RbI(110) with an Y4C5(100) overlayer by ML-r2SCAN+rVV10 (remark: this method failed a lab check) → work of separation 0.46 J/m²
PbSe(100) with a SrGeO3(10-1) overlayer by ML-r2SCAN+rVV10 (remark: this method failed a lab check) → work of separation 0.46 J/m²
P4/nmm LaOBr(001) on R3m CsGeI3(11-20) by ML-r2SCAN+rVV10 (remark: this method failed a lab check) → work of separation 0.14 J/m²
Ca3GeO(121) with a Pt3Ge(101) overlayer by ML-r2SCAN+rVV10 (remark: this method failed a lab check) → work of separation 2.38 J/m²
Fd-3m Ti2C(111) on Fm-3m TiN(100) by ML-r2SCAN+rVV10 (remark: this method failed a lab check) → work of separation 3.51 J/m²
HfB2(11-20) with a NdSb(100) overlayer by ML-r2SCAN+rVV10 (remark: this method failed a lab check) → work of separation 2.06 J/m²
I4/mmm Cs2HgO2(001) on I-42d AgInS2(110) by ML-r2SCAN+rVV10 (remark: this method failed a lab check) → work of separation 0.22 J/m²
K2S3(010) with a CuGaO2(01-12) overlayer by ML-r2SCAN+rVV10 (remark: this method failed a lab check) → work of separation 0.68 J/m²